These calculated values have been blurred a little, so none is exact

Formula	Symmetry	Case	Functional	Binding energy (positive if they attract) (B_Si(-1) + Se_Si(+1) → B_Si–Se_Si(0)) [eV]
diamond cubic Si	Fd-3m	B on Si's site next to Se on Si's site	approximate HSE06	0.39